However they are worded, all statements below give machine-learned estimates of the named method's results, not calculations or measurements. Some random noise has been added.

The estimated DFT-r2SCAN result for the dopant segregation energy (positive if the dopant prefers the semiconductor interior to every interface site) of substitutional sulfur on the Si site at the interface between Ni and Si (001) (remark: an idealized interface) is -2.1 eV.
Note that the estimated DFT-r2SCAN segregation energy (energy change on moving the dopant from inside the semiconductor to its most stable interface site) for interstitial fluorine where Nb2Se3 meets Si (110) (remark: an idealized interface) is -1.3 eV.
Modelling arsenic occupying one Si site at the junction of Lu and SiGe (001) (remark: an idealized interface) with estimated DFT-r2SCAN, one finds that the minimum segregation energy (interface minus semiconductor interior, at the most favourable site) is about -2.1 eV.
Turning to a single copper interstitial held at a single PV defect in diamond cubic Si (Fd-3m) (remark: all defects neutral), the estimated DFT-HSE06 binding energy of the added interstitial amounts to 4.23 eV.
